(HfO2)0.75(Ga2O3)0.25 glass by ML-r2SCAN meta-GGA (remark: a learned potential made the glass) -> static dielectric constant ε0 16.0
(TiO2)0.913(Y2O3)0.087 glass by ML-r2SCAN meta-GGA (remark: a learned potential made the glass) -> static dielectric constant ε0 29.7
(HfO2)0.55(SiO2)0.392(Al2O3)0.058 glass by ML-r2SCAN meta-GGA (remark: a learned potential made the glass) -> static dielectric constant ε0 10.6
Fe28B35H37 glass (mass density 2.069 g cm⁻³) by ML-r2SCAN meta-GGA (remark: a learned potential made the glass) -> static dielectric constant ε0 13.0
Al39Sb13Te29S19 glass by ML-r2SCAN meta-GGA (remark: a learned potential made the glass) -> static dielectric constant ε0 14.4
Y0.71Si0.16Al0.13O0.632N0.632 glass by ML-r2SCAN meta-GGA (remark: a learned potential made the glass) -> static dielectric constant ε0 18.3
amorphous P89N11 oxide by ML-r2SCAN meta-GGA (remark: a learned potential made the glass) -> static dielectric constant ε0 5.61
(Ta2O5)0.54(Al2O3)0.46 glass by ML-r2SCAN meta-GGA (remark: a learned potential made the glass) -> static dielectric constant ε0 12.7